| compound | theory | remark | density [g/cm³] |
|---|---|---|---|
| amorphous 91Al2O3-9La2O3 (mol%) | ML-r2SCAN+rVV10 | a learned potential made the glass | 3.56 |
| Ca80Cu12B8 metallic glass | ML-r²SCAN | a learned potential made the glass | 2.05 |